Rough figures, taken from calculations and perturbed at random

approximate HSE06 hybrid DFT predicts that Al on Hf's site next to interstitial Cu in monoclinic HfO2 (space group P21/c) has a transition level above valence band (+2/+1) of 0.57 eV.